aluminum (110) (Fm-3m)/KSmS2 (0001) (R-3m)
functional: ML-r2SCAN+rVV10
remark: this method failed a lab check
separation work: 0.2 J/m²

OSe [P3121], (10-12) surface
functional: ML-r2SCAN+rVV10
surface formation energy: 0.3 J/m²